Approximate values: calculated results with some random noise added.

Approximate r²SCAN with HSE06 band edges | Ta2C on a H-terminated diamond(100) substrate (remark: this method failed its lab check) | Schottky barrier Φp | 0.07 eV
We consider interstitial iron (Fe_i) diffusion in ordered ferroelectric HZO (charge state 0, unpaired electrons: 2), for which the approximate DFT (r2SCAN) upper bound to the energy barrier for 2D migration in the (0 1 0) plane is 1.46 eV.
The entry for Se substituting for Ge in the amorphous layer at the Ti0.50(Si,Ge)0.50/Si0.5Ge0.5 interface (site 1, coordinated by 4 Ti, 2 Ge and 1 Si, sample 22) records the approximate HSE06 + spin-orbit coupling change in electron barrier height (ΔΦB,n) as -0.11 eV.
When the Ge/Si0.25Ge0.75(001) heterojunction with an interfacial Ge or Si atom replaced by Zn (areal density 0.79 × 10¹⁴ cm⁻²) (remark: the alloy is an ordered stand-in) is treated with approximate DFT (r2SCAN), the segregation energy from bulk Ge is 0.0 eV.
We report the approximate DFT (r2SCAN) highest saddle-point energy for solute jumps for migration of the F_O–V_O pair in rutile tin dioxide (charge state +3) (remark: The guest and the vacancy have formal charges of one sign, so they may repel, and be kept together only by the definition) as about 0.97 eV.
The pair binding energy (isolated defects minus complex) for neutral pair from neutral constituents obtained with approximate hybrid DFT (HSE06) for the niobium-vacancy pair (Nb_W–V_S) in 2H-tungsten disulfide (P6_3/mmc) is about -0.09 eV.
